## SeYb(100) (Fm-3m)
ML-r2SCAN results
tensile surface stress averaged over directions: 1.1 N/m

## Sc3YSe2 (C2/c), (13-3) surface
ML-r2SCAN results
tensile surface stress averaged over directions: 1.1 N/m